Rough figures, taken from calculations and perturbed at random.

Question: For a pair made of Mg replacing Ga and Ca replacing Ga (Mg_{Ga}–Ca_{Ga}) in gallium nitride, what is the E(-/2-) - E_VBM in approximate DFT-HSE06? Answer: 1.2 eV.
The E(solute at interface) − E(solute in bulk In0.5Ga0.5As) obtained with approximate DFT-HSE06 for the In0.5Al0.5As/In0.5Ga0.5As(001) heterojunction with an interfacial P_As defect (1.44 x 10^14 cm^-2) is about -0.1 eV.
The approximate DFT-r2SCAN value of the E(solute at interface) − E(solute in bulk In0.5Ga0.5As) for the Te-on-As or Te-on-P substitutional defect at the interface of In0.5Ga0.5As on (001) InP (0.72 x 10^14 cm^-2) is 0.2 eV.
The approximate r²SCAN with HSE06 band edges functional places the φ_Bn for Na on GaP(001) (remark: this method failed a lab check: a barrier's change between two contacts on one III–V crystal; this method failed a lab check: a barrier's change between two nitrides or other such compounds on Si or Ge) at 1.3 eV.
According to approximate DFT-r2SCAN, the energy change on moving the impurity from bulk silicon to the interface for substitutional Al on Ge or Si sites at the Si0.5Ge0.5/Si(110) interface (1.19 x 10^14 cm^-2) (remark: the alloy is an ordered stand-in) equals -0.3 eV.
Our approximate r²SCAN+rVV10 with HSE06 band edges estimate of the band offset CBM(InPO4) − CBM(Fe2O3) for the InPO4 (011)/Fe2O3 (01-12) interface is about -1.02 eV.
With approximate DFT-HSE06, the E_CBM - E(+/0) for Ge on Si's site next to N on Si's site in diamond cubic Si (Fd-3m) is about 0.8 eV.
